Approximate values from a learned model for materials that may not exist (not calculations).

Formula & Space group & System & Theory & Remark & Result \\
\hline
PbY2N2 & I4/mmm & - & ML-r2SCAN meta-GGA & - & density 7.10 g/cm³ \\
Dy7AlSe7F10 & Cm & - & ML-r2SCAN shifted to the HSE06 gap & - & refractive index nc at 589 nm 2.32 \\
amorphous Ge40Zr32Sc19Ti9 oxide & - & - & ML-r2SCAN+rVV10 & a learned potential made the glass & average bond length 2.000 Å \\
Tl3MnBr6 & P-1 & - & ML-r2SCAN+U+rVV10 & - & spacing of the two lowest conduction bands in the spin channel of the CBM 1.33 eV \\
amorphous Ti51Co31La12Zr6 oxide & - & - & ML-r2SCAN+rVV10 & a learned potential made the glass & avg. CN of cations 5.72 \\
ScV3O9 & P2_1 & - & ML-r2SCAN meta-GGA & - & vibrational contribution to the free energy at 600 K -39 meV per atom \\
K2SrGeBr6 & Fm-3m & - & ML-r2SCAN+rVV10 & - & predicted lowest direct bandgap 3.66 eV \\
Sm(TaO3)3 & P2_1/c & - & ML-r2SCAN shifted to the HSE06 gap & - & Δn(λ → ∞) 0.074 \\
C5H4BrClAgN & P21/c & - & ML-r2SCAN+rVV10 shifted to the HSE06 gap & - & direct absorption edge (α = 1 μm⁻¹) 3.81 eV \\
ZnTe3PbClF20 & P1 & - & ML-r2SCAN+SOC & - & valence-band spin-splitting coefficient α 0.0828 eV Å \\
Zr3RhIr2Al3 & P-62m & - & ML-r2SCAN meta-GGA & - & cohesive energy per atom 6.28 eV/atom \\
Zn0.5625Cd0.4375Se/Zn0.25Mg0.75S0.375Se0.625 on Zn0.875Cd0.125Se(001) & - & - & ML-HSE06+SOC & - & predicted band gap Eg of Zn0.5625Cd0.4375Se 1.78 eV \\
V2W15Ge2 & P4/mmm & - & ML-r2SCAN meta-GGA & - & volume per atom 15.4 Å3/atom \\
Sm2GaSiPd2 & Pnma & - & ML-r2SCAN meta-GGA & - & free-carrier plasma energy without interband screening 3.04 eV \\
Na7Th7VCu7Te24 & Cmcm & - & ML-r2SCAN+rVV10 and r2SCAN & - & Frohlich constant for electrons 1.55 \\
Ba2Bi(SiO3)2F3 & Pbcn & - & ML-r2SCAN meta-GGA & - & ΘD from the first moment of the phonon DOS 696 K \\
Cd4Te3S & Pmm2 & Pt on Cd's site, in the growth that favours it most & ML-r2SCAN+rVV10 with HSE06 band edges & further charges may be stable & ΔEf(q = 0) with the Fermi energy at the VBM 1.91 eV \\
Fr2Y3Mn3Sn7Au2 & P1 & - & ML-r2SCAN meta-GGA & - & cohesive energy per atom 3.59 eV/atom \\
NiSi2O5 & Pbam & - & ML-r2SCAN+U & - & ΘD from the first moment of the phonon DOS 995 K \\
K2FeW2O8 & P-1 & - & ML-r2SCAN+rVV10 & - & density 5.53 g/cm³ \\
Pd2GaTe6 & P-1 & (010) surface & ML-r2SCAN+rVV10 & - & tensile surface stress τ averaged over in-plane directions 0.32 N/m \\
KSi & C2/c & for T = 300 K & ML-r2SCAN meta-GGA & - & thermal diffusivity of the lattice 0.44 mm²/s \\
Mg14PtAl & Cmmm & - & ML-r2SCAN meta-GGA & - & maximum Drude plasma frequency 5.90 eV \\
Nb2O5 & C2/c & - & ML-r2SCAN meta-GGA & - & Young's modulus (Y) 163 GPa \\